Machine-learning estimates, not calculations

[ML-predicted r2SCAN+rVV10] R-3c AlF3(10-11)/R-3m NaN3(11-20): work of separation (WoS) = 0.33 J/m^2
[ML-predicted r2SCAN+rVV10] Pnma NiSi(011)/P4/mmm TiAl(001): work of separation (WoS) = 4.46 J/m^2